1. a-SiO2/a-HfO2 interface with Cs–Zr oxide interlayer (cation ratio 75:25): ML-r2SCAN (remark: a learned potential made the glass; this method failed a lab check; the HfO2 is largely crystalline) ΔVT -1.70 V
2. amorphous SiO2/HfO2 with an oxide layer of 50% Eu and 50% Lu, at 3.6×10¹⁴ cations/cm²: ML-r2SCAN (remark: a learned potential made the glass; this method failed a lab check; the HfO2 is largely crystalline) ΔVT -0.35 V
3. a-SiO2/niobium oxide/a-HfO2 heterostructure with an interlayer cation sheet density of 10.9×10¹⁴ cm⁻²: ML-r2SCAN (remark: a learned potential made the glass; this method failed a lab check; the HfO2 is largely crystalline) ΔVT -0.24 V
4. a-SiO2/a-HfO2 interface with Sn–Zr oxide interlayer (cation ratio 50:50): ML-r2SCAN (remark: a learned potential made the glass; this method failed a lab check; the HfO2 is largely crystalline) ΔVT -0.10 V
5. a-SiO2/a-HfO2 interface with Ti–La oxide interlayer (cation ratio 75:25): ML-r2SCAN (remark: a learned potential made the glass; this method failed a lab check; the HfO2 is largely crystalline) ΔVT -0.22 V
6. a-SiO2/a-HfO2 interface with Na–Ti oxide interlayer (cation ratio 75:25): ML-r2SCAN (remark: a learned potential made the glass; this method failed a lab check; the HfO2 is largely crystalline) ΔVT -1.33 V
7. a-SiO2/a-HfO2 interface with Na–W oxide interlayer (cation ratio 50:50): ML-r2SCAN (remark: a learned potential made the glass; this method failed a lab check; the HfO2 is largely crystalline) ΔVT -1.01 V
8. a-SiO2/a-HfO2 interface with Po–Hg oxide interlayer (cation ratio 75:25): ML-r2SCAN (remark: a learned potential made the glass; this method failed a lab check; the HfO2 is largely crystalline) ΔVT -0.82 V